Compound, Symmetry, Functional, Result
Ca2In2Y, #127, ML-r2SCAN, plasmonic FOM (−Re ε/Im ε) at 633 nm 0.73
tetragonal K2HgO2 (110) on a cubic Cu3NbSe4 (110) substrate, -, ML-r2SCAN+rVV10 with HSE06 band edges, CBO (K2HgO2 relative to Cu3NbSe4) -0.01 eV